# ML estimates for materials that may not exist (not simulated directly)

Th(SeO3)2 in Pc | ML-r2SCAN | mean electron mass: 5.5 m_e
monoclinic PtGe2Te2Se2 in C2/m | ML-r²SCAN+rVV10 | mean electron mass: 0.256 m_e
tetragonal CsRbEu2As2 in P4mm | ML-r²SCAN+rVV10 | mean electron mass: 0.55 m_e
LiLa5Y3TcO14 in P212121 | ML-r2SCAN | mean electron mass: 22.0 m_e